Predictions of a model fitted to DFT for known or invented materials:

With ML-r²SCAN, we obtain for Sr4Cu2Zn3 (C2/m) a Pugh's ratio B/G of 1.99. With ML-r²SCAN+rVV10, we obtain for AgY4Te2Se (I222, orthorhombic) a Pugh's ratio B/G of 2.13. Calculations on Ge12H8Cl2MnN4 (P21/c, monoclinic) with ML-r²SCAN+rVV10 yield a Pugh's ratio B/G of 1.71. With ML-r²SCAN, we obtain for Ti6Nb4CrSnPt4 (Imm2) a Pugh's ratio B/G of 2.15. With ML-r²SCAN, we obtain for TiCoZr4 (P4/mcc, tetragonal) a Pugh's ratio B/G of 5.13. With ML-r²SCAN+U, we obtain for VInF4 (R3m, rhombohedral) a Pugh's ratio B/G of 1.79. With ML-r²SCAN+rVV10, we obtain for AlScP (Cmcm, orthorhombic) a Pugh's ratio B/G of 1.52. Calculations on RhAg2Zn2Mg3La2 (P4mm, tetragonal) with ML-r²SCAN yield a Pugh's ratio B/G of 3.65. Calculations on Sr2TiSi3Ir2Ru2 (Cmm2) with ML-r²SCAN yield a Pugh's ratio B/G of 1.64. With ML-r²SCAN+rVV10, we obtain for HfSc8Cu8As18 (P1) a Pugh's ratio B/G of 1.95. With ML-r²SCAN+U, we obtain for Ti2MnCaO6 (R3, rhombohedral) a Pugh's ratio B/G of 2.31. With ML-r²SCAN, we obtain for La2Sc4Mn3In3C3 (C222) a Pugh's ratio B/G of 1.40. Calculations on Mn2Pt3 (I4/mmm, tetragonal) with ML-r²SCAN yield a Pugh's ratio B/G of 2.30. With ML-r²SCAN+rVV10, we obtain for Zr3SmSr4Sb3 (Fm-3m, cubic) a Pugh's ratio B/G of 1.85. Calculations on In2Ge (P3m1, trigonal) with ML-r²SCAN yield a Pugh's ratio B/G of 2.64. Calculations on GaSnAu5 (P4/mmm, tetragonal) with ML-r²SCAN yield a Pugh's ratio B/G of 6.99. Calculations on MnTi3O6 (R-3) with ML-r²SCAN+U yield a Pugh's ratio B/G of 2.28. With ML-r²SCAN, we obtain for MgCu2As2 (P4/nmm) a Pugh's ratio B/G of 4.17. Calculations on CaAu2BaSb (P21/m, monoclinic) with ML-r²SCAN+rVV10 yield a Pugh's ratio B/G of 2.41. With ML-r²SCAN, we obtain for Zr3Ti3AlGaB8 (Pm) a Pugh's ratio B/G of 1.187. With ML-r²SCAN, we obtain for Au4Pb3ZrO14 (P-1, triclinic) a Pugh's ratio B/G of 2.60. With ML-r²SCAN, we obtain for Y7In8Si4Ir2Pd9 (Pmmm, orthorhombic) a Pugh's ratio B/G of 2.19. Calculations on YScFe2Ge2C (Cm) with ML-r²SCAN yield a Pugh's ratio B/G of 1.70. With ML-r²SCAN, we obtain for Ir4CoFeCr2 (Pnma, orthorhombic) a Pugh's ratio B/G of 1.73.